formula, space group, method, result
BaCaNiTeO6, F-43m, ML-r²SCAN+U, estimated band gap 2.71 eV
GeO24Pu3Th6Zr2, C2/m, ML-DFT-r2SCAN, mean electron mass 18.3 m_e